Neural-network predictions (not calculations)

C15H15NO (P21), N vacancy, in the growth that favours it most / ML-r2SCAN with HSE06 band edges (remark: further charges may be stable) / formation energy with Fermi level in mid gap: 1.56 eV
Ba2MgBiSb (Cmc21), In on Bi's site, in the growth that favours it most / ML-r2SCAN+rVV10 with HSE06 band edges (remark: further charges may be stable) / formation energy with Fermi level in mid gap: 1.02 eV
In2GeSe (I-42d), Mg on In's site, in the growth that favours it most / ML-r2SCAN+rVV10 with HSE06 band edges (remark: further charges may be stable) / formation energy with Fermi level in mid gap: 1.63 eV
AuGeAs (C2), Au vacancy, in the growth that favours it most / ML-r2SCAN with HSE06 band edges (remark: further charges may be stable) / formation energy with Fermi level in mid gap: 1.93 eV